Estimated by a model fitted to DFT

orthorhombic BaPd (010)/face-centered cubic Pd (110) junction by estimated r²SCAN+rVV10 → ideal work of separation 2.4 J/m²
hexagonal Zr (0001)/cubic Ge (100) junction by estimated r²SCAN+rVV10 (remark: this method failed a lab check: work of separation) → ideal work of separation 3.1 J/m²
corundum-type Ga2O3 (11−20)/Ce (111) interface by estimated r²SCAN+rVV10 (remark: this method failed a lab check: a work of adhesion's change between two substrates) → ideal work of separation 2.8 J/m²
B32 LiGa (110)/antifluorite Ir2P (111) junction by estimated r²SCAN+rVV10 → ideal work of separation 2.8 J/m²